Machine-learning estimates, not calculations

formula; symmetry; system; theory; remark; result
3C-SiC; F-43m, No. 216; N_i diffusion, 1- charge state; ML-r²SCAN; -; migration barrier 2.34 eV
α-quartz GeO2; P3_121, No. 152; B_i diffusion, 1- charge state; ML-predicted r²SCAN; -; migration barrier 2.12 eV
wurtzite GaN; -; C_i-H_i associate; ML-predicted HSE06; -; binding energy (positive if they attract) (C_i(0) + H_i(-1) → C_i–H_i(-1)) 1.94 eV
β-Ga2O3; C2/m, No. 12; C_Ga-Sc_Ga associate; ML-HSE06; -; binding energy (positive if they attract) (C_Ga(+1) + Sc_Ga(0) → C_Ga–Sc_Ga(+1)) 0.28 eV
θ-Al2O3; C2/m, No. 12; Ni_i diffusion, 1+ charge state; estimated r²SCAN; -; migration barrier 0.13 eV
polar orthorhombic HfO2; Pca2_1, No. 29; Lu_Hf-Sr_Hf associate; surrogate HSE06; shallow levels aren't counted; transition level above valence band (+1/0) 0.58 eV
zinc-blende CdTe; -; F_Te-I_Te associate; ML-estimated HSE06; shallow levels aren't counted; transition level above valence band (+2/0) 1.14 eV
h-BN; -; v_B-F_i associate; ML-predicted HSE06; -; binding energy (positive if they attract) (v_B(-2) + F_i(-1) → v_B–F_i(-3)) 0.08 eV
diamond-cubic Ge; -; Co_Ge-Zn_Ge associate; surrogate HSE06; shallow levels aren't counted; transition level above valence band (-1/-2) 0.3 eV
α-quartz SiO2; P3221; C on Si's site next to Y on Si's site; estimated HSE06; -; binding energy (positive if they attract) (between neutral defects) 1.52 eV
Si-I; -; v_Si-Cu_i associate; estimated HSE06; -; binding energy (positive if they attract) (v_Si(-1) + Cu_i(+1) → v_Si–Cu_i(0)) 1.69 eV
A-La2O3; -; F_O-Sc_La associate; ML-HSE06; -; binding energy (positive if they attract) (between neutral defects) 0.33 eV